Formula	Functional	Remark	Young's modulus [GPa]
amorphous silicon zirconium oxynitride (Si0.9Zr0.1O0.255N1.163)	ML-r2SCAN+rVV10	a learned potential made the glass	212
a-Se0.63Ge0.19Ga0.18	ML-r2SCAN+rVV10	a learned potential made the glass	24
amorphous indium oxynitride (InO0.557N0.628)	ML-r2SCAN+rVV10	a learned potential made the glass	98
amorphous silicon aluminum oxynitride (Si0.58Al0.42O1.583N0.138)	ML-r2SCAN+rVV10	a learned potential made the glass	101
amorphous Si43Te43Se14	ML-r2SCAN+rVV10	a learned potential made the glass	22
a-Se0.64Ga0.24As0.12	ML-r2SCAN+rVV10	a learned potential made the glass	24
a-Te0.75Bi0.23In0.02	ML-r2SCAN+rVV10	a learned potential made the glass	21
Fe0.88Ta0.12 metallic glass (density 2.523 g/cm³)	ML-r2SCAN+rVV10	a learned potential made the glass	196
amorphous Si89Mg11 oxynitride with 31% N	ML-r2SCAN+rVV10	a learned potential made the glass	121
amorphous Zn42Sn33Si25 oxide	ML-r2SCAN+rVV10	a learned potential made the glass	98
a-Si0.47B0.47Al0.06O1.73	ML-r2SCAN+rVV10	a learned potential made the glass	43
amorphous Sn78Ta22 oxide	ML-r2SCAN+rVV10	a learned potential made the glass	120
a-Te0.37Se0.35Sb0.15Ge0.13	ML-r2SCAN+rVV10	a learned potential made the glass	18
amorphous Hf87Nb13 oxide	ML-r2SCAN+rVV10	a learned potential made the glass	142
a-Te0.76Ga0.13Ge0.11	ML-r2SCAN+rVV10	a learned potential made the glass	22
a-Zr0.41Sc0.26Si0.25Ti0.08O1.87	ML-r2SCAN+rVV10	a learned potential made the glass	114
a-Si0.63Ni0.37 (density 2.130 g/cm³)	ML-r2SCAN+rVV10	a learned potential made the glass	121
amorphous Si68C32 at 2.449 g/cm³	ML-r2SCAN+rVV10	a learned potential made the glass	164
amorphous boron silicon oxynitride (B0.54Si0.46O0.829N0.6)	ML-r2SCAN+rVV10	a learned potential made the glass	88
amorphous silicon lithium oxynitride (Si0.67Li0.33O1.039N0.31)	ML-r2SCAN+rVV10	a learned potential made the glass	96
Co0.58Fe0.19Cu0.14Al0.09 metallic glass	ML-r2SCAN	a learned potential made the glass; the modulus is about 15% above a fully relaxed glass's	144
a-Zr0.65Y0.22Hf0.13O1.89	ML-r2SCAN+rVV10	a learned potential made the glass	136
amorphous Ni38B35W27	ML-r2SCAN	a learned potential made the glass; the modulus is about 15% above a fully relaxed glass's	223
a-Hf0.48Al0.42Sr0.1O1.69	ML-r2SCAN+rVV10	a learned potential made the glass	135
amorphous Al84Ni16 oxide	ML-r2SCAN+rVV10	a learned potential made the glass	156
a-Ti0.49Bi0.4La0.11O1.74	ML-r2SCAN+rVV10	a learned potential made the glass	79
a-Ta0.71La0.29O2.21	ML-r2SCAN+rVV10	a learned potential made the glass	85
In0.69Sb0.31 metallic glass	ML-r2SCAN+rVV10	a learned potential made the glass	38
a-Al0.39Si0.32Ti0.15Ba0.14O1.67	ML-r2SCAN+rVV10	a learned potential made the glass	78
a-Ta0.69Te0.31O2.34	ML-r2SCAN+rVV10	a learned potential made the glass	76
a-Se0.57Ge0.26Ga0.17	ML-r2SCAN+rVV10	a learned potential made the glass	29
Co0.82Fe0.07Zr0.06B0.05 metallic glass	ML-r2SCAN	a learned potential made the glass; the modulus is about 15% above a fully relaxed glass's	151